Estimates for ideal, clean interfaces

Q: What does ML-estimated r2SCAN+rVV10 give for the LaMg2(111)/KCl(100) interface (remark: this method failed a lab check: work of separation)?
A: The work of separation is 0.27 J/m².

Task: estimate the ML-estimated r2SCAN+rVV10 result for the Pb(100)/CaWO4(001) interface (remark: this method failed a lab check: work of separation).
Answer: work of separation 0.34 J/m²

Q: What does ML-estimated r2SCAN+rVV10 give for the Ga(001)/KSmS2(10-11) interface (remark: this method failed a lab check: work of separation)?
A: The work of separation is 0.53 J/m².

Q: What does ML-estimated r2SCAN+rVV10 give for Im-3m V(110) on I4/mmm Th2N2Te(102) (remark: this method failed a lab check: work of separation)?
A: The work of separation is 1.95 J/m².